Surrogate-model predictions

YH2(111)/SrNiF6(10-10) by ML-r²SCAN+rVV10 (remark: this method failed a lab check: work of separation) → work of separation 5.6 J m⁻²
CsH(110)/MgO(100) by ML-r²SCAN+rVV10 → work of separation 0.4 J m⁻²
B6P(10-11)/AlSb(110) by ML-r²SCAN+rVV10 → work of separation 1.9 J m⁻²
Ag2O(110)/CoAl2O4(110) by ML-r²SCAN+rVV10 → work of separation 1.7 J m⁻²
P63/mmc Mg(10-10) on Pm-3m MgPd(100) by ML-r²SCAN+rVV10 → work of separation 3 J m⁻²
I41/amd WB(112) on Fm-3m TiC(100) by ML-r²SCAN+rVV10 → work of separation 3.6 J m⁻²
Pm-3m LuMg(110) on F-43m YNiSb(100) by ML-r²SCAN+rVV10 (remark: this method failed a lab check: work of separation) → work of separation 2.1 J m⁻²
Ta(110)/Tc(10-10) by ML-r²SCAN+rVV10 → work of separation 5.6 J m⁻²
monoclinic MoO2(100)/Ti2O3(01-12) by ML-r²SCAN+rVV10 → work of separation 3.5 J m⁻²
Ni3C(01-12)/MgCu2(110) by ML-r²SCAN+rVV10 → work of separation 3.6 J m⁻²
Cu2SiS3(010)/Ba3MgNb2O9(11-20) by ML-r²SCAN+rVV10 → work of separation 1.1 J m⁻²
Ta2GaC(0001)/Ti6O(10-10) by ML-r²SCAN+rVV10 → work of separation 4.4 J m⁻²
I4/mcm W2B(101) on Fm-3m BaF2(110) by ML-r²SCAN+rVV10 (remark: this method failed a lab check: work of separation) → work of separation 0.9 J m⁻²
HfSi2(021)/PtSi(011) by ML-r²SCAN+rVV10 → work of separation 2.2 J m⁻²
Ir(110)/CaTi2O4(021) by ML-r²SCAN+rVV10 → work of separation 4.4 J m⁻²
YIr2(110)/RhF3(01-12) by ML-r²SCAN+rVV10 (remark: this method failed a lab check: work of separation) → work of separation 3.4 J m⁻²
BaAg5(0001)/Pd(111) by ML-r²SCAN+rVV10 → work of separation 3 J m⁻²
LaZn5(0001)/TiSb2(112) by ML-r²SCAN+rVV10 → work of separation 2.1 J m⁻²
Ni3C(10-14)/CoSi(100) by ML-r²SCAN+rVV10 → work of separation 4.2 J m⁻²
Ba2Bi2O5(100)/Cu3PSe4(010) by ML-r²SCAN+rVV10 → work of separation 0.6 J m⁻²
Ba(110) on TiC(001) (rock salt structure) by ML-r²SCAN+rVV10 (remark: this method has passed no lab check, and failed one on pairs that react) → work of separation 1.4 J m⁻²
FePt(101)/Sr3Ti2O7(001) by ML-r²SCAN+rVV10 (remark: this method failed a lab check: work of separation) → work of separation 0.8 J m⁻²
ErMg(110)/Ta6S(10-1) by ML-r²SCAN+rVV10 → work of separation 2.8 J m⁻²
Mo2N(001)/LaMg3(110) by ML-r²SCAN+rVV10 → work of separation 2.6 J m⁻²